Estimated by a model fitted to DFT

Task: estimate the ML-HSE06 result for the B_{Ga}–Ta_{Ga} complex in wurtzite gallium(III) nitride (P6₃mc).
Answer: binding energy (positive if they attract) (Fermi level at mid-gap) 0.24 eV

Task: estimate the ML-HSE06 result for the Sr_{Al}–Vac_{O} complex in α-aluminum oxide (R-3c).
Answer: binding energy (positive if they attract) (Sr_Al(-1) + v_O(+2) → Sr_Al–v_O(+1)) 3.04 eV

Q: What does estimated HSE06 give for the Na_{Hf}–Nᵢ complex in baddeleyite-type hafnia?
A: The binding energy (positive if they attract) (Na_Hf(0) + N_i(+3) → Na_Hf–N_i(+3)) is 1.73 eV.